Rough figures, taken from calculations and perturbed at random.

The approximate r2SCAN (Ansatz, on a learned potential's structure, mesh ang: 32) result for the segregation energy per point defect of a Σ9(114) grain boundary in Mo with O for its tight atom is -2.0 eV.
Note that the approximate r2SCAN+rVV10 W_sep for YScO₃(110) [Pnma] with a WN(0001) [P6̄m2] overlayer (remark: this method failed a lab check: work of separation) is about 3.05 J/m².
The approximate HSE06 + spin-orbit coupling number for the conduction-band offset (Al₀.₁₂₅Ga₀.₈₇₅As minus In₀.₀₆₂₅Al₀.₃₁₂₅Ga₀.₆₂₅As) of In0.0625Al0.3125Ga0.625As/Al0.125Ga0.875As on GaAs(110) is 0.1 eV.
Applied to CuPd(110) deposited on rock salt-type TiN(110), approximate r2SCAN+rVV10 gives the W_sep as about 3.69 J/m².
For chlorine interstitial migration in zinc-blende cadmium(II) telluride (F4̄3m, #216, singly positive), approximate r2SCAN gives the 3D migration energy barrier Em as 0.5 eV.
The value we adopt for the approximate r2SCAN (Ansatz, on VASP's structure) electron barrier height shift of Sn substituting for Ge in plane 5 (site 8, 1 Ge and 3 Si neighbors) at the a-Ti₀.₅₀(Si,Ge)0.50/Si₀.₅Ge₀.₅ interface, wide sample 2 is -0.08 eV.
Entry for a Mg_Ga-Al_Ga pair in beta-gallium sesquioxide (C2/m, #12): approximate HSE06 (0/+) thermodynamic transition level above the valence band edge = about 0.6 eV.
The short answer is that the approximate r2SCAN vacancy formation energy E_f for Pt migration by the vacancy mechanism in Mo (Im-3m, bcc, on Mo's site, paired with a vacancy of Mo) is 3.06 eV.
For the minimum segregation energy of Fe in W at 600 K, approximate r2SCAN yields -0.6 eV.
If approximate r2SCAN is used for an Y_Zr-P_Si pair in zircon-type ZrSiO₄, the resulting lowest calculated energy vs. the NN pair (charge 0, separation 4.68 Å) is 0.2 eV.
What does approximate r2SCAN with HSE06 band edges give for the ΦBn of a film of Zr₂Ga on ZnO(101̄0) (remark: this method failed its lab check)? 0.0 eV.
Approximate PBE0 | a Hᵢ-In_Hf pair in baddeleyite-type hafnium(IV) oxide | (2−/0) thermodynamic transition level above the valence band edge | 5.1 eV
Applied to Cl on O's site next to Si on Al's site in α-Al2O3 (R-3c), approximate HSE06 gives the binding energy (energy cost of separating the pair) for neutral defects as 3.5 eV.
The ΦBp for a film of HfIr₃ on Si(100) (remark: this method failed its lab check), according to approximate r2SCAN with HSE06 band edges, is 0.56 eV.
For a system consisting of the N-segregated Σ11(113) GB of Rh (2× cell, interstitial position 1), the approximate r2SCAN (VASP, on a learned potential's structure, grain ang: 14, mesh ang: 32, relaxed ang: 10) segregation energy per point defect is -0.3 eV.
Result for In_Ge or In_Si at the Si₀.₇₅Ge₀.₂₅/Si(110) interface (1.19×10¹⁴ cm⁻²) (remark: the alloy is an ordered stand-in), approximate HSE06 level, E_seg (from bulk Si): about -0.20 eV.
System: a Sn_Ga-N_O pair in InGaZnO₄ (indium gallium zinc oxide) (P2/m, #10, chemically ordered alloy); functional: approximate HSE06; binding energy (energy cost of separating the pair) for neutral defects: 0.93 eV.
